Estimated by a model fitted to DFT

CuMnAs(100) covered by Hf5Te4(110)
functional: ML-estimated r2SCAN+rVV10
ideal work of separation (W_sep): 1.34 J/m^2

ZnF2(100)/V(110) interface
functional: ML-estimated r2SCAN+rVV10
remark: this method has passed no lab check, and failed one on pairs that react
separation work: 2.57 J/m^2

P21/c Pt5Se4(001) on P-6m2 WC(10-10)
functional: ML-estimated r2SCAN+rVV10
ideal work of separation (W_sep): 1.68 J/m^2

Bi2Ti4O11(100) covered by SrNb6O16(010)
functional: ML-estimated r2SCAN+rVV10
ideal work of separation (W_sep): 0.9 J/m^2

LaGa2(10-11) covered by fcc Co(110)
functional: ML-estimated r2SCAN+rVV10
ideal work of separation (W_sep): 2.92 J/m^2

NaI(100) covered by AlB2(10-11)
functional: ML-estimated r2SCAN+rVV10
remark: this method failed a lab check: work of separation
ideal work of separation (W_sep): 0.31 J/m^2

La2SiO5(−101)/Li(110) interface
functional: ML-estimated r2SCAN+rVV10
remark: this method failed a lab check: a work of adhesion's change between two substrates
separation work: 0.94 J/m^2

Sr-terminated SrVO3(001)/Ba(110) interface
functional: ML-estimated r2SCAN+rVV10
remark: this method has passed no lab check, and failed one on pairs that react
separation work: 0.79 J/m^2